Machine-learning estimates, not calculations

Calculations on Ti3AlC2(0001) on a Mg4Nb2O9(0001) substrate with ML-predicted r2SCAN+rVV10 (remark: this method failed a lab check: work of separation) yield a work of separation of 3.03 J/m².